formula, method, remark, static relative permittivity
melt-quenched amorphous Si-Li-O (cation ratio Si:Li = 92:8), ML-r²SCAN, a learned potential made the glass, 4.17